Estimates, from a fitted model

For each compound: ML-estimated bandgap [eV]; ML-estimated incompressibility [GPa]
K₃Ge₂P₅S₁₈, 3.0, 18
SrO₃, 3.7, 70
KIn₅S₈, 2.2, 49
Sr(CoO₂)₂ (Pnma, orthorhombic), 1.5, 150
Zn₀.₉₃Na₀.₀₇O (P6₃mc, hexagonal), 3.2, 130
Rb₆SiPbSe₃S₃, 2.3, 17
Rb2NaAuCl6, 1.9, 18
Sr₂MgTeSe₆, 1.6, 39
Hf₂N₂Se (P6₃/mmc, hexagonal), 2.7, 170
CsTbSe2, 2.9, 39
As₀.₃₂P₀.₆₈ (Cmce, orthorhombic), 0.18, 30
Zn₀.₈Ni₀.₂Ag₂As₂O₆, 2.9, 70
Zn3N1.9C0.1, 1.4, 150
In₂CuNaTe₄, 1.0, 30
LiYSiS₄, 3.6, 47
TlBrO₃, 4.2, 26
MgPtO₃, 2.3, 190
Sn₀.₉₈In₀.₀₂Se₂, 1.1, 32
CuO3V, 0.9, 100
Mg₀.₈Cd₀.₂Cu₂SnS₄, 1.6, 67
TePHO₅, 4.5, 43
RbAg2OSe6, 1.9, 20
LiEuErS₃, 2.0, 54
LaCoGeS₅, 1.9, 56
La₂.₆₉Ca₀.₃₁Te₄, 1.0, 55
Ga₀.₉₄In₀.₀₆Sb (P6₃mc, hexagonal), 0.66, 56
Sr8Fe10B12O41, 2.4, 100
Cs3B2I9, 3.1, 8
K0.68Rb0.12Fe1.6Se2, 0.62, 21
Si₀.₉Sn₀.₁, 0.9, 90
Nd6Ge5Mn2O20Cl2, 3.6, 120
Cs₂MgSi₃Se₈, 2.9, 18